At the ML-r2SCAN+rVV10 level, the (011) orthorhombic CaPb2Se3 surface (Immm, #71) shows an E_surf of 0.50 J/m2.
According to ML-r²SCAN, the (001) surface of Ba3Hf14Ni2Au20 (P4mm) has an E_surf of 0.55 J/m2.
According to ML-r2SCAN+rVV10, the (0001) trigonal Ge3NiAl2C2 surface (P3m1, #156) has an E_surf of 1.32 J/m2.
At the ML-r²SCAN level, the (100) cubic Cr2Rh surface (Fd-3m, #227) shows an E_surf of 3.00 J/m2.
At the ML-r2SCAN+rVV10 level, the (011) surface of PtSe2 (C2/c) shows an E_surf of 0.73 J/m2.
According to ML-r²SCAN, the (201) orthorhombic Ca6Pd5Pt surface (Cmmm, #65) has an E_surf of 0.84 J/m2.
According to ML-r²SCAN, the (110) surface of Ca2CoH6 (Fm-3m) has an E_surf of 0.78 J/m2.
According to ML-r²SCAN, the (111) tetragonal Y4Ni3Ga16 surface (P4/mmm, #123) has an E_surf of 1.17 J/m2.
At the ML-r2SCAN+rVV10 level, the (010) monoclinic CuAuGeSe3 surface (P21/c, #14) shows an E_surf of 0.26 J/m2.
According to ML-r2SCAN+rVV10, the (105) surface of SrRu2Sn2 (I4/mmm) has an E_surf of 1.28 J/m2.
At the ML-r²SCAN level, the (010) surface of Ba3ZrInGe4 (Fmmm) shows an E_surf of 0.51 J/m2.
According to ML-r2SCAN+rVV10, the (001) orthorhombic LiTl3In4Se8 surface (Pnma, #62) has an E_surf of 0.39 J/m2.
At the ML-r²SCAN level, the (001) tetragonal TcCo2Zn4 surface (P4/mmm, #123) shows an E_surf of 1.44 J/m2.
At the ML-r2SCAN+rVV10 level, the (101) orthorhombic Si8N2F4 surface (P212121, #19) shows an E_surf of 0.68 J/m2.
According to ML-r²SCAN, the (102) monoclinic ordered Cd0.25Zn0.75Te surface (C2, #5) has an E_surf of 0.29 J/m2.
At the ML-r2SCAN+rVV10 level, the (01-12) rhombohedral FrBiS2 surface (R-3m, #166) shows an E_surf of 0.32 J/m2.
At the ML-r²SCAN level, the (112) tetragonal Ir4NbC5 surface (I4/mmm, #139) shows an E_surf of 1.89 J/m2.
According to ML-r²SCAN, the (1-10) triclinic Mo6O11 surface (P-1, #2) has an E_surf of 1.39 J/m2.
According to ML-r²SCAN, the (001) tetragonal RuRh3S2O14 surface (I41md, #109) has an E_surf of 0.86 J/m2.
According to ML-r²SCAN, the (110) orthorhombic Sr2CdGaO5 surface (Ima2, #46) has an E_surf of 0.98 J/m2.
According to ML-r²SCAN, the (10-11) surface of Pu2Co3Si (P63/mmc) has an E_surf of 1.60 J/m2.
According to ML-r²SCAN, the (100) surface of Ni2Cd3Si (Fd-3m) has an E_surf of 1.15 J/m2.
At the ML-GGA-PBEsol level, the (11-20) hexagonal SiTi5N6 surface (P63/mcm, #193) shows an E_surf of 2.02 J/m2.
At the ML-r²SCAN level, the (001) monoclinic SrP4 surface (P21/c, #14) shows an E_surf of 0.69 J/m2.
According to ML-r2SCAN+U, the (100) orthorhombic Y2CuMnO5 surface (Pmn21, #31) has an E_surf of 1.05 J/m2.
According to ML-r²SCAN, the (010) triclinic Pb3Te4O11 surface (P-1, #2) has an E_surf of 0.29 J/m2.
According to ML-r²SCAN, the (010) monoclinic GaTi5S8 surface (Cm, #8) has an E_surf of 0.58 J/m2.
At the ML-r2SCAN+rVV10 level, the (100) orthorhombic Be3SnGe2As6 surface (Pna21, #33) shows an E_surf of 0.95 J/m2.
At the ML-r2SCAN+rVV10 level, the (10-1) surface of La2Sn2O5 (P2/c) shows an E_surf of 0.53 J/m2.
According to ML-r2SCAN+U+rVV10, the (100) surface of FeNaO2 (C2/m) has an E_surf of 0.71 J/m2.
According to ML-r²SCAN, the (0001) rhombohedral Ga3Co8Ag3Mo2 surface (R3m, #160) has an E_surf of 0.86 J/m2.
According to ML-r²SCAN, the (100) cubic Hf2ReRh surface (Fm-3m, #225) has an E_surf of 2.84 J/m2.